{"compound": "amorphous Te44Se39Ge17", "method": "ML-r2SCAN+rVV10", "remark": "a learned potential made the glass", "per-atom formation energy [eV/atom]": -0.03}
{"compound": "Ca0.5Sr0.5SnO3/YScO3 (substrate: Ba0.5Pb0.5TiO3(001))", "method": "an ML model of a dielectric-dependent hybrid + SOC", "remark": "this method failed a lab check", "valence-band offset (Sr0.5Ca0.5SnO3 minus YScO3) [eV]": -0.92}
{"compound": "ordered ZnTe0.5Se0.5", "space_group": "P-4m2", "method": "ML-r2SCAN+rVV10", "remark": "without LO-TO splitting", "highest Γ-point phonon frequency [cm-1]": 204}
{"compound": "CsSiTaTe5", "space_group": "P-1", "method": "ML-r2SCAN+rVV10", "estimated energy band gap [eV]": 0.21}
{"compound": "BrCu3H4N6V4", "space_group": "P-1", "method": "ML-r2SCAN+rVV10", "effective mass of a hole (m*h) [m₀]": 2.45}
{"compound": "In0.625Al0.1875Ga0.1875As/Al0.375Ga0.625As0.0625Sb0.9375 (substrate: In0.875Al0.125As(001))", "method": "ML-HSE06 + SOC", "remark": "this method failed a lab check", "valence-band offset (In0.625Al0.1875Ga0.1875As minus Al0.375Ga0.625As0.0625Sb0.9375) [eV]": -0.51}
{"compound": "GePtSn2Sr", "space_group": "P4/nmm", "method": "ML-r²SCAN", "compression modulus [GPa]": 74}
{"compound": "InSc6Te2", "space_group": "P-62m", "method": "ML-r²SCAN", "G-modulus [GPa]": 40.3}
{"compound": "BLuO3", "space_group": "P-43m", "method": "ML-evGW0", "estimated energy band gap [eV]": 7.98}
{"compound": "BaF8Y2", "space_group": "C2/m", "system": "(101)-oriented surface", "method": "ML-r²SCAN", "surface energy γ [J m-2]": 0.56}
{"compound": "Bi3Ge2V9Y3", "space_group": "P-62m", "method": "ML-r²SCAN", "estimated energy band gap [eV]": 0.00}
{"compound": "AlGeO3", "space_group": "P-31m", "system": "I on O's site, in the growth that favours it most", "method": "ML-r2SCAN with HSE06 band edges", "remark": "further charges may be stable", "defect formation energy at mid-gap [eV]": 2.92}
{"compound": "GdPd8Sr14Zn36", "space_group": "Cmcm", "system": "(101)-oriented surface", "method": "ML-r²SCAN", "workfunction [eV]": 3.09}
{"compound": "Cl3CsSr", "space_group": "R-3", "method": "ML-r²SCAN", "high-frequency dielectric constant ε∞ (r2SCAN)": 2.40}
{"compound": "BeF4Ni", "space_group": "Cmcm", "system": "(112)-oriented surface", "method": "ML-r2SCAN+rVV10", "E_vac − E_VBM [eV]": 8.04}
{"compound": "Au2Zr", "space_group": "I4/mmm", "method": "ML-r²SCAN", "resistivity ρ at 300 K [micro-ohm cm]": 22.9}
{"compound": "C2GaGe5", "space_group": "R3m", "method": "ML-r2SCAN+rVV10", "formation energy from the elements [eV/atom]": 0.13}
{"compound": "SrTiO3/BaTi0.5Zr0.5O3 (substrate: PbTi0.5Ge0.5O3(001))", "method": "an ML model of a dielectric-dependent hybrid + SOC", "remark": "this method failed a lab check", "valence-band offset (SrTiO3 minus BaZr0.5Ti0.5O3) [eV]": 0.36}
{"compound": "PbSnO3/SrGeO3 (substrate: BaHf0.75Sn0.25O3(001))", "method": "an ML model of a dielectric-dependent hybrid + SOC", "remark": "this method failed a lab check", "valence-band offset (PbSnO3 minus SrGeO3) [eV]": 0.16}
{"compound": "NiPTi", "space_group": "Pnma", "system": "neutral vacancy on the phosphorus sublattice (VP), P-rich", "method": "ML-r²SCAN", "energy of formation [eV]": 3.72}
{"compound": "Fm-3m Cu(110) on P4/mmm MnAl(001)", "method": "ML-r2SCAN+rVV10", "remark": "this method failed a lab check", "W_sep [J m-2]": 3.37}
{"compound": "Fm-3m LiI(110) on R-3m RbHoS2(0001)", "method": "ML-r2SCAN+rVV10 with HSE06 band edges", "remark": "4f levels left out", "valence-band offset (LiI minus RbHoS2) [eV]": -3.67}
{"compound": "Cr3EuPbTe8", "space_group": "Cc", "method": "ML-HSE06", "estimated energy band gap [eV]": 0.00}
{"compound": "Rh2RuSc3", "space_group": "P4/mmm", "system": "(001)-oriented surface", "method": "ML-RPBE", "nitrogen adsorption energy calculated with the RPBE functional [eV]": -1.49}
{"compound": "amorphous ZrO2-HfO2-Bi2O3-TiO2 (24.6 mol% HfO2, 11.7 mol% Bi2O3 and 10.1 mol% TiO2, balance ZrO2)", "method": "ML-r²SCAN", "remark": "a learned potential made the glass", "static dielectric constant ε0": 23.8}
{"compound": "amorphous Fe76P14Ta10", "method": "ML-r²SCAN", "remark": "a learned potential made the glass; the modulus is about 15% above a fully relaxed glass's", "elastic modulus [GPa]": 150}
{"compound": "CrIrPtV", "space_group": "Pmmm", "method": "ML-r²SCAN", "G-modulus [GPa]": 137}
{"compound": "amorphous SiO2/TiO2-doped Al2O3 (15.9 mol% SiO2 and 7.1 mol% TiO2)", "method": "ML-r²SCAN", "remark": "a learned potential made the glass", "ΔE_form [eV/atom]": -3.10}
{"compound": "W", "space_group": "Pm-3n", "system": "single niobium impurity atom", "method": "ML-r²SCAN", "E_sol relative to the pure solute element [eV]": 0.05}
{"compound": "Ni6Sn6V5", "space_group": "Cm", "method": "ML-r²SCAN", "G-modulus [GPa]": 61}
{"compound": "orthorhombic SrY2O4(100) deposited on hexagonal YCuO2(10-10)", "method": "ML-r2SCAN+rVV10 with HSE06 band edges", "valence-band offset (SrY2O4 minus YCuO2) [eV]": -0.67}
{"compound": "Ag3S4Ti", "space_group": "P-43m", "method": "ML-HSE06", "estimated energy band gap [eV]": 0.00}